Machine-learning estimates, not calculations

{"compound": "film of Si (111) [Fd-3m] on Dy2O2Te (101) [I4/mmm]", "method": "ML-r2SCAN+rVV10", "ideal work of separation [J/m^2]": 1.37}
{"compound": "film of Ti (10-11) [P63/mmc] on NbB (111) [Cmcm]", "method": "ML-r2SCAN+rVV10", "ideal work of separation [J/m^2]": 4.82}
{"compound": "film of Pt3Si (10-1) [C2/m] on Cu3TaS4 (110) [P-43m]", "method": "ML-r2SCAN+rVV10", "remark": "this method failed a lab check: work of separation", "ideal work of separation [J/m^2]": 1.25}
{"compound": "Co (0001) on Mo-terminated A15-type Mo3Si (110)", "method": "ML-r2SCAN+rVV10", "remark": "this method has passed no lab check, and failed one on pairs that react", "ideal work of separation [J/m^2]": 4.44}